Predictions of a model fitted to DFT (not calculations).

tetragonal Ba2HfIrO6 in I4/mmm, no. 139
functional: ML-HSE06 hybrid DFT
estimated energy gap: 0.5 eV